According to ML-r2SCAN+rVV10 with HSE06 band edges, orthorhombic Ca$_3$VN$_3$(010)/β-TeO$_3$(01$\bar{1}$2) has a barrier height for holes going from Ca$_3$VN$_3$ to TeO$_3$ of 2.47 eV.
At the ML-r2SCAN+rVV10 with HSE06 band edges level, rhombohedral Ba$_2$NF(10$\bar{1}$4)/cubic Cu$_3$TaSe$_4$(100) shows a barrier height for holes going from Ba$_2$NF to Cu$_3$TaSe$_4$ of 1.37 eV.